Compound & Symmetry & Functional & −Re(ε)/Im(ε) at a wavelength of 633 nm \\
\hline
trigonal BaYCu₂Ge₂ & P-3m1 & ML-r2SCAN & 0.38 \\
tetragonal Pd₅Pt₄Si₄ & I4/m & ML-r2SCAN & 0.13 \\
tetragonal LaGa₃In₄ & P4/mmm & ML-r2SCAN & 0.34 \\
monoclinic Ce₉GaMo₂ & Cm & ML-r2SCAN & 0.16 \\
tetragonal Y₂Rh₄Ge₃In & P-4m2 & ML-r2SCAN & 0.20 \\
orthorhombic Mg₂Ni₁₂P₇ & Pmma & ML-r2SCAN+rVV10 & 0.16 \\
hexagonal Hf₄C₂BiCu & P-6m2 & ML-r2SCAN & 0.26 \\
ScGeRu7Au4 & C2/m & ML-r2SCAN & 0.28 \\
cubic Ir₂ScIn₄ & Pm-3m & ML-r2SCAN & 0.04 \\
tetragonal Cr₂Ni₉Cu & P4/mmm & ML-r2SCAN & 0.46 \\
orthorhombic VCrIn₂Sn₃ & Imm2 & ML-r2SCAN & 0.11 \\
rhombohedral Au₂BiSb₂ & R-3m & ML-r2SCAN+rVV10 & 0.78 \\